- Al2GeSe (space group I-42d), Ga on Ge's site, in the growth that favours it most: ML-r²SCAN with HSE06 band edges (remark: further charges may be stable) formation energy ΔEf with the Fermi level at the center of the bandgap 0.6 eV
- monoclinic Hg₃SeS₂ (space group Cc), interstitial hydrogen: an ML model of the study of a defect (r²SCAN+rVV10, against HSE06's band edges) (remark: further charges may be stable) defect formation energy E_f (EF at midgap, most favorable chemical potentials) 0.4 eV
- monoclinic Sc₂CaTe₄ (space group P2/m), interstitial neon: an ML model of the study of a defect (r²SCAN+rVV10, against HSE06's band edges) (remark: further charges may be stable) defect formation energy E_f (EF at midgap, most favorable chemical potentials) 1.1 eV
- rhombohedral ScIn₃O₆ (space group R3̄), scandium interstitial, in the growth that favours it most: ML-r²SCAN with HSE06 band edges (remark: further charges may be stable) formation energy ΔEf with the Fermi level at the center of the bandgap 0.3 eV